Surrogate-model predictions

At the surrogate HSE06 level, the C_B–Mg_B center in zinc-blende BN shows an association energy (C_B• + Mg_B× ⇌ (C_B–Mg_B)•, > 0 is attractive) of 0.67 eV. At the estimated HSE06 level, the C_N–Si_N center in α-GaN shows an association energy (C_N′ + Si_N• ⇌ (C_N–Si_N)×, > 0 is attractive) of 1.3 eV. At the ML-predicted HSE06 level, the Zn_Si–Hᵢ center in sinoite (Si₂N₂O) (remark: shallow levels aren't counted) shows a (+/0) CTL above the VBM of 0.18 eV. At the estimated HSE06 level, F on O's site next to interstitial vanadium (V, which isn't a vacancy) in HfO2 in Pca21 (remark: shallow levels aren't counted) shows a (2-/3-) CTL above the VBM of 5.63 eV. According to ML-estimated HSE06, the Ag_Zn–Mo_Zn center in wurtzite ZnO has an association energy (Ag_Zn′ + Mo_Zn• ⇌ (Ag_Zn–Mo_Zn)×, > 0 is attractive) of 0.63 eV. According to ML-HSE06, Mg on Ga's site next to Na on Ga's site in zinc-blende GaAs in F-43m has an association energy (Mg_Ga′ + Na_Ga′ ⇌ (Mg_Ga–Na_Ga)′′, > 0 is attractive) of -0.11 eV. According to ML-HSE06, the In_Al–Beᵢ center in theta-Al₂O₃ has an association energy (Fermi energy at the valence band edge, > 0 is attractive) of 0.04 eV. According to ML-estimated r2SCAN, diffusion of silicon-site cobalt via silicon vacancies in SiC in F4̄3m (3C, 2+ charge state) has a migration barrier of 4.79 eV. At the ML-predicted HSE06 level, the Na_Si–Oᵢ center in alpha-quartz SiO₂ in P3₂21 (remark: shallow levels aren't counted) shows a (0/-) CTL above the VBM of 2.2 eV. At the ML-HSE06 level, the Sb_Sc–V_Sc center in cubic Sc₂O₃ in Ia3̄ shows an association energy (Fermi energy at mid-gap, > 0 is attractive) of 1.84 eV. At the ML-HSE06 level, the Nb_Mo–Zn_Mo center in 2H-MoS₂ in P6₃/mmc shows an association energy (Fermi energy at mid-gap, > 0 is attractive) of -0.45 eV. According to ML-predicted HSE06, the Fe_Zr–Ti_Zr center in ZrSiO₄ in I4₁/amd has an association energy (Fe_Zr•• + Ti_Zr× ⇌ (Fe_Zr–Ti_Zr)••, > 0 is attractive) of -0.1 eV. At the ML-HSE06 level, Al on Ga's site next to Be on Zn's site in InGaZnO4 in P2/m (an ordered alloy) shows an association energy (Al_Ga× + Be_Zn× ⇌ (Al_Ga–Be_Zn)×, > 0 is attractive) of -0.01 eV. At the ML-HSE06 level, the Ag_In–Si_O center in bixbyite In₂O₃ (remark: shallow levels aren't counted) shows a (2+/0) CTL above the VBM of 2.54 eV. According to ML-r2SCAN, In migration by the interstitial mechanism in ZnSe in F-43m (zinc-blende, charge +1) has a migration barrier of 0.94 eV. According to estimated r2SCAN, Pt migration by the interstitial mechanism in MgO in Fm-3m (rock-salt, charge 0) has a migration barrier of 0.86 eV.